# A fitted model's guesses

formula; space group; theory; magnetization [T]
orthorhombic Lu3Ni6S5O10; Pbam; ML-r2SCAN+U; 0.014
triclinic Li16MgFe8Sb7O32; P1; ML-HSE; 0.058
Mg2Zr3Al9Cu2; Pnma; ML-r²SCAN; 0.018
monoclinic CaY2Co4Ga2; C2/m; ML-r²SCAN; 0.349